- cubic Rb2Te(110) with a fcc Pt(111) overlayer: ML-r²SCAN+rVV10 with HSE06 band edges (remark: this method failed a lab check) E_c − E_F at the interface 0.68 eV
- amorphous ZnGeNH (atomic ratio Zn:Ge:N:H = 32:25:22:21, density 2.616 g/cm³): ML-r²SCAN+rVV10 (remark: a learned potential made the glass) E_form -0.02 eV/atom